AgZn/AlGaN$_{2}$ (10$\bar{1}$0) metal-semiconductor junction
functional: ML-r²SCAN with HSE06 band edges
remark: this method failed a lab check
electron barrier: 2.05 eV

Ni2Ge on ZnO(000-1)
functional: ML-r²SCAN with HSE06 band edges
remark: this method failed a lab check
electron barrier: 0.05 eV

trinickel silicide/Cd$_{2}$SeTe (110) metal-semiconductor junction
functional: ML-r²SCAN with HSE06 band edges
remark: this method failed a lab check
electron barrier: -0.16 eV

Ni$_{2}$In$_{3}$/silicon (100) metal-semiconductor junction, with W segregation
functional: ML-r²SCAN with HSE06 band edges
remark: this method failed a lab check
electron barrier: 0.55 eV

YSn3 on 6H-SiC(0001)
functional: ML-r²SCAN with HSE06 band edges
remark: this method failed a lab check
electron barrier: 1.10 eV

IrGa/H-terminated diamond (111) metal-semiconductor junction
functional: ML-r²SCAN with HSE06 band edges
remark: this method failed a lab check
electron barrier: 4.78 eV

Nb$_{3}$Au$_{2}$/Ga$_{2}$AsP (001) metal-semiconductor junction
functional: ML-r²SCAN with HSE06 band edges
remark: this method failed a lab check
electron barrier: 1.03 eV

palladium silicide/6H-SiC (0001) metal-semiconductor junction
functional: ML-r²SCAN with HSE06 band edges
remark: this method failed a lab check
electron barrier: 1.39 eV

ScZn/gallium nitride (10$\bar{1}$0) metal-semiconductor junction
functional: ML-r²SCAN with HSE06 band edges
remark: this method failed a lab check
electron barrier: 0.65 eV

titanium trialuminide/SiGe (110) metal-semiconductor junction
functional: ML-r²SCAN with HSE06 band edges
remark: this method failed a lab check
electron barrier: 0.54 eV

trimolybdenum silicide/AlGaN$_{2}$ (10$\bar{1}$0) metal-semiconductor junction
functional: ML-r²SCAN with HSE06 band edges
remark: this method failed a lab check
electron barrier: 1.75 eV

tin/zinc oxide (0001) metal-semiconductor junction
functional: ML-r²SCAN with HSE06 band edges
remark: this method failed a lab check
electron barrier: -0.18 eV

ruthenium diboride/gallium antimonide (110) metal-semiconductor junction
functional: ML-r²SCAN with HSE06 band edges
remark: this method failed a lab check
electron barrier: 0.25 eV

Pd$_{2}$Ga/c-BN (001) metal-semiconductor junction
functional: ML-r²SCAN with HSE06 band edges
remark: this method failed a lab check
electron barrier: 3.36 eV

YSn3 on β-Ga2O3(001)
functional: ML-r²SCAN with HSE06 band edges
remark: this method failed a lab check
electron barrier: 0.10 eV

Cr$_{3}$Ge/gallium arsenide (110) metal-semiconductor junction
functional: ML-r²SCAN with HSE06 band edges
remark: this method failed a lab check
electron barrier: 0.56 eV

RhIn/SiGe (100) metal-semiconductor junction
functional: ML-r²SCAN with HSE06 band edges
remark: this method failed a lab check
electron barrier: 0.78 eV

palladium diarsenide/gallium nitride (10$\bar{1}$0) metal-semiconductor junction
functional: ML-r²SCAN with HSE06 band edges
remark: this method failed a lab check
electron barrier: 1.22 eV

YCu$_{5}$/AlGaAs$_{2}$ (110) metal-semiconductor junction
functional: ML-r²SCAN with HSE06 band edges
remark: this method failed a lab check
electron barrier: 0.75 eV

vanadium dihydride/AlGaAs$_{2}$ (110) metal-semiconductor junction
functional: ML-r²SCAN with HSE06 band edges
remark: this method failed a lab check
electron barrier: 0.69 eV

lutetium monosilicide/zinc selenide (001) metal-semiconductor junction
functional: ML-r²SCAN with HSE06 band edges
remark: this method failed a lab check
electron barrier: 0.65 eV

tungsten disilicide/zinc oxide (000$\bar{1}$) metal-semiconductor junction
functional: ML-r²SCAN with HSE06 band edges
remark: this method failed a lab check
electron barrier: 0.03 eV

Y$_{5}$Sn$_{3}$/silicon (110) metal-semiconductor junction
functional: ML-r²SCAN with HSE06 band edges
remark: this method failed a lab check
electron barrier: 0.33 eV

copper/AlGaN$_{2}$ (10$\bar{1}$0) metal-semiconductor junction
functional: ML-r²SCAN with HSE06 band edges
remark: this method failed a lab check
electron barrier: 2.17 eV